A machine-learned model estimated all of the following values to approximate the stated functional; they are not calculations or measurements. Some random noise has been added.

For the TiAl/Si(111) heterointerface hosting one Zn atom in an interstitial position (remark: an idealized interface), we find the ML-estimated r2SCAN bulk-to-interface transfer energy (dopant energy at the best interface site minus that in the semiconductor) to be -2.10 eV.
Within ML-estimated r2SCAN, the impurity-modified work of separation for Mg(0001) on Hf-ended SrHfO3(101) (orthorhombic perovskite structure) with N at a coverage of 0.47 ML between them (remark: not checked against measurements) comes to 1.3 J/m².
With exchange and correlation described by ML-estimated r2SCAN, the bulk-to-interface transfer energy (dopant energy at the best interface site minus that in the semiconductor) for Al on the Si sublattice located at the Si(111)/WB2 (relaxed from COD 1510852) boundary (remark: an idealized interface) is -1.6 eV.
For reference, the ML-estimated HSE06 pairwise binding energy for the nearest-neighbour pair of N at a site normally held by Te and C at a site normally held by Te in zinc-blende CdTe (remark: all defects neutral) is -0.48 eV.
For the segregation energy (energy change on moving the dopant from inside the semiconductor to its most stable interface site) of Sn occupying one Si site sitting between the ZrIr2 film and the Si(001) surface (remark: an idealized interface), ML-estimated r2SCAN yields -0.08 eV.
